Estimated by a model fitted to DFT

compound & functional & remark & work of separation [J m-2] \\
\hline
Ta$_2$Se(001)/K$_2$PtS$_2$(001) junction & estimated r²SCAN+rVV10 & this method failed a lab check: work of separation & 0.3 \\
hexagonal NbN(10$\bar{1}$2)/Li(111) junction & estimated r²SCAN+rVV10 & - & 2.77 \\
RbAu(110)/LaGaO$_3$(100) junction & estimated r²SCAN+rVV10 & - & 0.66 \\
Cu$_3$AsS$_4$(010)/hexagonal Si$_3$N$_4$(10$\bar{1}$0) junction & estimated r²SCAN+rVV10 & - & 1.47 \\
MnSb(10$\bar{1}$1)/NaF(100) junction & estimated r²SCAN+rVV10 & this method failed a lab check: work of separation & 0.37 \\
C2/m Pt3Si(11-1) on Cmcm Fe3Al2Si4(010) & estimated r²SCAN+rVV10 & - & 3.77 \\
Cu(111)/SrCO$_3$(100) junction & estimated r²SCAN+rVV10 & this method failed a lab check: work of separation & 0.68 \\
Ni(001) on TaC(001) (rock salt structure) & estimated r²SCAN+rVV10 & this method has passed no lab check, and failed one on pairs that react & 3.45 \\
Pm-3m HoRh(110) on P63/mmc BaNiO3(11-20) & estimated r²SCAN+rVV10 & this method failed a lab check: work of separation & 3.96 \\
tetragonal YSi$_2$(103)/TlBiTe$_2$(0001) junction & estimated r²SCAN+rVV10 & this method failed a lab check: work of separation & 0.42 \\
ScPd$_3$(110)/YPd$_3$(100) junction & estimated r²SCAN+rVV10 & - & 3.57 \\
NiB(010)/YB$_6$(110) junction & estimated r²SCAN+rVV10 & - & 3.06 \\
InSe(0001) [P6$_3$/mmc]/wurtzite CuI(10$\bar{1}$0) junction & estimated r²SCAN+rVV10 & - & 0.29 \\
Ta$_2$AlC(0001)/CoB(001) junction & estimated r²SCAN+rVV10 & - & 6.72 \\
I4/mmm Pa(101) on Pm-3m FeRh(110) & estimated r²SCAN+rVV10 & - & 4.05 \\
LuS(100)/CoAl(100) junction & estimated r²SCAN+rVV10 & - & 3.25 \\